formula  symmetry  functional  estimated bandgap [eV]
triclinic C$_{16}$H$_{24}$N$_2$CoO$_{14}$S$_2$  #2  ML-HSE06  3.48